K5InS4 (Pbca) / ML-r²SCAN+rVV10 and HSE06 / static dielectric constant κ: 7.0
Sr2Bi2Se5 (P-3m1), bismuth-site tin / ML-DD-RSH-CAM (remark: further charges may be stable) / E(0/-) - E_VBM: 0.80 eV
ordered Mg0.25Hg0.75Te (I-42m) / ML-r²SCAN / predicted band gap: 0.37 eV
RbCd3V3O11(11-1) slab (P2_1/c), from the bulk band edges / ML-r²SCAN / VBM depth below vacuum: 6.99 eV
crystalline VN/a-Al2O3 interface, with 2 interfacial O atoms per nm² / ML-r²SCAN (remark: a learned potential made the glass; this method failed a lab check) / EWF: 4.81 eV
Pb(001) on top of V-ended SrVO3(001) / ML-r²SCAN+rVV10 (remark: this method failed a lab check) / work of separation: 0.60 J m-2
Cu(111) on top of polar orthorhombic hafnia-structured ZrO2(210) / ML-r²SCAN+rVV10 (remark: this method failed a lab check) / work of separation: 1.08 J m-2
Ge/Zn0.3125Cd0.6875S0.9375Se0.0625 heterojunction, (001) orientation, at the in-plane lattice constant of GaAs / ML-HSE06 + spin-orbit coupling (remark: this method failed a lab check) / conduction band offset (Zn0.3125Cd0.6875S0.9375Se0.0625 relative to Ge): -0.34 eV
NaCaMnO4 (Cmcm) / ML-r²SCAN+U / modulus of rigidity: 32.6 GPa
RbTbMgSe3 (Cmcm), magnesium-site nickel / ML-HSE (remark: further charges may be stable; 4f levels left out) / E(+/0) - E_VBM: 0.24 eV
V5Ge3 (I4/mcm) / ML-r²SCAN+rVV10 / modulus of rigidity: 112 GPa
Ti18Ge9PdC2 (P6_3/mmc), Pd–Ti antisite pair, charge: 0 / ML-r²SCAN / close anti-site pair energy: 1.45 eV
β-Al1.5In0.25Ga0.25O3/β-Al1.25In0.25Ga0.5O3 heterojunction, (010) orientation, at the in-plane lattice constant of β-Al0.75In0.25GaO3 / an ML model of a dielectric-dependent hybrid + spin-orbit coupling (remark: this method failed a lab check) / valence band offset (β-Al1.5In0.25Ga0.25O3 relative to β-Al1.25In0.25Ga0.5O3): -0.06 eV
C18H16N4O (C2/c) / ML-r²SCAN+rVV10 / electron band mass: 6.3 m_0
rubidium nickel fluoride(010) slab (Cmcm) / ML-r²SCAN+U / γ_surf: 0.31 J m-2
Nb (Im-3m), dilute Ge solute / ML-r²SCAN / solution energy relative to the elemental solute: -1.02 eV
Y3In3Ge8 (Immm), neutral vacant indium site, In-rich / ML-r²SCAN / E_form: 0.00 eV
Re contact on diamond(001) / ML-r²SCAN with HSE06 band edges (remark: this method failed a lab check) / φBn: 4.35 eV
CdTe/CdMgTe (Cd content 12.5%) heterojunction, (001) orientation, at the in-plane lattice constant of MgTe / ML-HSE06 + spin-orbit coupling (remark: this method failed a lab check) / valence band offset (CdTe relative to Cd0.125Mg0.875Te): 0.63 eV
CsFeO2 (Pna21), at 300 K / ML-r²SCAN / lattice thermal conductivity without isotope scattering: 1.34 W/m-K
La8Si11(001) slab (Imm2) / ML-r²SCAN / γ_surf: 0.83 J m-2
Sc3Ru4Al (I4/mmm), Ru–Sc antisite pair, charge: 0 / ML-r²SCAN / close anti-site pair energy: 1.56 eV
ZrNb5C6(131) slab (C2/m) / ML-r²SCAN / WF: 3.46 eV
BaZrGe2O7 (C2) / ML-r²SCAN / electron band mass: 0.51 m_0
ZnSSe (Se content 93.75%)/ZnCdS (Zn content 25%) heterojunction, (110) orientation, at the in-plane lattice constant of GaAs / ML-HSE06 + spin-orbit coupling (remark: this method failed a lab check) / conduction band offset (Zn0.25Cd0.75S relative to ZnS0.0625Se0.9375): -0.54 eV
SrCaVP2O9 (P-1) / ML-r²SCAN+U+rVV10 / mh: 11.5 m_0
La6Sc4Cd5O20(001) slab (P1), from the bulk band edges / ML-r²SCAN / VBM depth below vacuum: 4.97 eV
TaPt3Si4 (Pm) / ML-r²SCAN / resistivity ρ at 300 K: 47 μΩ cm
BaZn2B2Au (Fddd) / ML-r²SCAN+rVV10 / formation energy from the elements: -0.21 eV atom⁻¹
Ra2VO(AsO4)2 (Amm2) / ML-HSE / predicted band gap: 3.91 eV
bilayer NbAlTe4 / ML-r²SCAN+rVV10 (remark: this method failed a lab check) / work of separation: 0.314 J m-2
BaMn3Zn3Cu6Ge3S16 (R3m), germanium-site antimony / ML-HSE (remark: further charges may be stable) / E(+/0) - E_VBM: 1.02 eV